Surrogate-model predictions

[surrogate HSE06] diamond cubic Si in Fd-3m, Cl_Si-In_Si complex (remark: shallow levels aren't counted): transition level below conduction band (+2/+1) = 0.55 eV